Y4InSbS2 (No. 10) was studied in ML-r²SCAN+rVV10, where its ρλ along the worst axis equals 38.4 ×10⁻¹⁶ Ω m².
Cu3Mo4O12 (No. 71) was studied in ML-r²SCAN+U, where its spin polarization at E_F equals 28 %.
Within ML-r²SCAN+rVV10, Al3AsS3 (Cm) is found to have an elastic modulus of 74 GPa.
Within ML-r²SCAN+U, Mg4Co16Cu3Ag9O48 (No. 99) is found to have a spin polarization at E_F of -34 %.
Ba3Al2SnSi (Imm2) was studied in ML-r²SCAN, where its Fermi-level density of states equals 0.349 per eV per atom.
Within ML-r²SCAN, Nd4AgGa (C2/c) is found to have a visible transmittance T_vis at a film thickness of 10 nm of 25.9 %.
ScPtGe3 (P-3m1) was studied in ML-r²SCAN, where its ratio of absorption cross-section to particle volume for a small sphere suspended in water at wavelengths of 400 to 700 nm equals 11.7 μm²/μm³.
Ba3Li4HfBi6 (Cm) was studied in ML-r²SCAN+rVV10, where its ratio of absorption cross-section to particle volume for a small sphere suspended in water at wavelengths of 700 to 1350 nm equals 5.52 μm²/μm³.
Mn(NO3)(O2) (No. 1) was studied in ML-r²SCAN+U+rVV10, where its highest LO phonon frequency at Γ equals 1538 1/cm.
Ba2Sr4As3H12F39 (No. 164) was studied in ML-r²SCAN shifted to the HSE06 gap, where its direct absorption onset at α = 1 μm⁻¹ equals 8.53 eV.
Co on Sc's site in YScSe3 (C2/m) (in the growth that favours it most) was studied in ML-r²SCAN+rVV10 with HSE06 band edges (remark: further charges may be stable), where its E_f(q = -1, E_F = E_VBM) equals 1.72 eV.
Ti2Ta2O7 (No. 12) was studied in ML-r²SCAN+U shifted to the HSE06 gap, where its direct absorption onset at α = 10 μm⁻¹ equals 1.38 eV.